Estimates, from a fitted model

# ML-estimated thermal conductivity κ [W/(cm K)]
Ce2Mo = 0.096
Cs$_4$ErBi$_3$Se$_8$ = 0.00381
KBa$_2$P$_2$ (I4/mmm) = 0.0120
Li$_{4.5}$Rb$_{1.5}$VBr$_8$ = 0.0057
Hg$_{0.8}$Ge$_{0.2}$Te = 0.0057
Ag$_2$Hg$_{0.97}$Cd$_{0.03}$S$_2$ = 0.00292
TmScO$_3$ = 0.0292
Si2Ir = 0.440
SrCu2S2 = 0.0156
BaSiTe$_3$OsS$_2$ = 0.0110
GePbS$_2$ (Pnma) = 0.0082
Ga$_2$Co = 0.348
Ho3VS7 = 0.0097
Rb2B3PO8 = 0.0193
NiO2 = 0.61
Sc$_{0.96}$Yb$_{0.04}$BO$_3$ (R$\bar{3}$c) = 0.187